Predictions of a model fitted to DFT for materials that may not exist.

| Compound | Space group | Theory | Remark | Result |
|---|---|---|---|---|
| amorphous Zr67Ti19La14 oxide | - | ML-r2SCAN meta-GGA | a learned potential made the glass | ε(0) 24.7 |
| monolayer h-BN on HfTe2 | - | ML-r²SCAN+rVV10 | - | unrelaxed work of adhesion 0.25 J m-2 |
| monoclinic CaGaGeS$_{6}$Y (001) surface | P2$_{1}$/c, monoclinic | ML-r²SCAN+rVV10 | - | surface energy per unit area 0.54 J m-2 |
| triclinic Bi$_{4}$Co$_{3}$O$_{24}$P$_{6}$ | P$\bar{1}$, triclinic | ML-r²SCAN+U and HSE06 | - | static k value 15.8 |